{"formula": "(110) ZnMg2F6 surface", "sg": "P4_2/mnm", "xc": "ML-r²SCAN+U", "E_SS − E_V (filled surface states) [eV]": 0.99}
{"formula": "CeTa5MoN5", "sg": "Pnma", "xc": "ML-r2SCAN meta-GGA", "product of resistivity and mean free path [×10⁻¹⁶ Ω m²]": 25.5}